compound & symmetry & theory & modulus of rigidity [GPa] \\
\hline
BaCeCuS3 & P-1 & ML-r²SCAN+rVV10 & 31.1 \\
Ni$_{5}$Pd$_{4}$Rh & P4/mmm & ML-r2SCAN meta-GGA & 79 \\
GaPr$_{3}$Ca$_{4}$C$_{6}$ & Pmma & ML-r²SCAN+D4 & 32.6 \\
Si$_{3}$ZnSc$_{3}$ & C2/m & ML-r2SCAN meta-GGA & 67 \\